crystal	space group	theory	result
CuTi$_3$V$_2$P$_6$O$_{24}$	P1	ML-r2SCAN+U	magnetization 0.079 T
GaZr$_3$Hf$_2$Si$_2$N	C2/c	ML-r2SCAN	average volume per atom 17.1 Å³/atom